Machine-learning estimates, not calculations

Compound & Symmetry & System & Method & Remark & Result \\
\hline
C & Fd-3m & Cu atom at an interstitial site next to interstitial Ni & ML-predicted HSE06 & shallow levels aren't counted & energy of the 0/-1 transition above the valence band top 4.38 eV \\
2H-AlN & - & nearest-neighbor pair of Hf in place of one Al atom and As in place of one Al atom & surrogate HSE06 & - & binding energy (positive if they attract) (As_Al(+2) + Hf_Al(+1) → As_Al–Hf_Al(+3)) -1 eV \\
diamond cubic Si & - & Bi in place of one Si atom next to an extra, interstitial Cr atom & estimated HSE06 & - & stabilization energy of the pair in Bi_Si(+1) + Cr_i(+1) → Bi_Si–Cr_i(+2) -0.31 eV \\
monoclinic ZrO2 & - & As substituting for Zr next to Nb in place of one Zr atom & ML-predicted HSE06 & - & E_B (neutral) 1.27 eV \\
4H-SiC & - & single Ti atom replacing Si in the first coordination shell of Mo occupying one Si site & ML-estimated HSE06 & - & energy lowering upon pairing, Mo_Si(+2) + Ti_Si(0) → Mo_Si–Ti_Si(+2) 0.13 eV \\
rutile TiO2 & - & Mn atom at an interstitial site in the +2 charge state & ML-estimated r2SCAN & - & migration barrier 0.93 eV \\
In0.5Ga0.5As, with In and Ga in alternate (001) planes (the real alloy is mostly random) & - & C_In-P_Ga complex & ML-predicted HSE06 & shallow levels aren't counted & ε(+2/+1) above the valence band maximum 0.15 eV \\
zinc-blende InP & - & substitutional Hf on the In sublattice paired with an In_i interstitial & estimated HSE06 & - & stabilization energy of the pair in Hf_In(+1) + In_i(+1) → Hf_In–In_i(+2) -0.06 eV \\
theta-Al2O3 & - & F interstitial next to N substituting for O & ML-HSE06 & shallow levels aren't counted & +4/+2 level, VBM-referenced 0.1 eV \\
α-quartz SiO2 & - & substitutional N on the O site and Zn on the Si sublattice side by side & surrogate HSE06 & shallow levels aren't counted & ε(0/-1) − E_V 2.65 eV \\
MgO & Fm-3m & one Al atom in place of a host Mg atom directly beside P on the Mg sublattice & ML-estimated HSE06 & shallow levels aren't counted & transition level above valence band (0/-1) 5.82 eV \\
cubic BN & - & complex of the Cl interstitial and O at a site normally held by N at nearest-neighbour separation & estimated HSE06 & shallow levels aren't counted & transition level below conduction band (+2/+1) 3.76 eV \\